These calculated values have been blurred a little, so none is exact

approximate r²SCAN run on C (space group Fd-3m), Mg migration by the interstitial mechanism, diamond-cubic, charge +2 finished: barrier to long-range migration in three dimensions = 2.48 eV
approximate HSE06 run on zinc-blende ZnS, Beᵢ migration, 2+ charge state finished: barrier to long-range migration in three dimensions = 1.28 eV
approximate r²SCAN run on ZnTe (space group F-43m), Cr migration by the interstitial mechanism, zinc-blende, charge +1, unpaired electrons: 5 finished: barrier to long-range migration in three dimensions = 0.48 eV
approximate r²SCAN run on HfO2 (space group Pca21), W migration by the interstitial mechanism, polar orthorhombic, charge +6 finished: [0 0 1] migration barrier = 2.44 eV
approximate r²SCAN run on BeO (space group P63mc), Cl migration by the interstitial mechanism, wurtzite, charge -1 finished: barrier to long-range migration in three dimensions = 1.65 eV
approximate r²SCAN run on θ-Al₂O₃, Heᵢ migration, neutral charge state finished: [0 1 0] migration barrier = 0.46 eV
approximate r²SCAN run on rhombohedral LiTaO₃, Ptᵢ migration, neutral charge state finished: [2 1 1] migration barrier = 0.92 eV
approximate r²SCAN run on zircon-type HfSiO₄, Vac(O)-mediated C(O) diffusion, 2- charge state (remark: At the highest saddle the closed shell isn't the lowest electronic state) finished: [0 1 0] migration barrier = 4.55 eV
approximate HSE06 run on monoclinic ZrO₂, Vac(Zr)-mediated Hf(Zr) diffusion, 4- charge state finished: [0 0 1] migration barrier = 3.13 eV
approximate r²SCAN run on BN (space group P63/mmc), Pd migration by the interstitial mechanism, hexagonal, charge 0 finished: migration energy for two-dimensional diffusion in the (0 0 1) plane = 0.31 eV
approximate HSE06 run on wurtzite GaN, Vac(Ga)-mediated Hf(Ga) diffusion, 2- charge state finished: migration energy for two-dimensional diffusion in the (0 0 1) plane = 3.49 eV
approximate r²SCAN run on zircon-type ZrSiO₄, Liᵢ migration, 1+ charge state finished: [0 0 1] migration barrier = 0.11 eV
approximate r²SCAN run on zinc-blende AlAs, Brᵢ migration, 1- charge state finished: barrier to long-range migration in three dimensions = 1.32 eV
approximate HSE06 run on 3C-SiC, Caᵢ migration, 2+ charge state finished: barrier to long-range migration in three dimensions = 1.5 eV
approximate HSE06 run on cuprite Cu₂O, Znᵢ migration, neutral charge state finished: barrier to long-range migration in three dimensions = 0.84 eV
approximate r²SCAN run on diamond-cubic Si, Caᵢ migration, 2+ charge state finished: barrier to long-range migration in three dimensions = 1.63 eV
approximate r²SCAN run on β-Si₃N₄, Mnᵢ migration, 2+ charge state, unpaired electrons: 5 finished: [0 0 1] migration barrier = 0.03 eV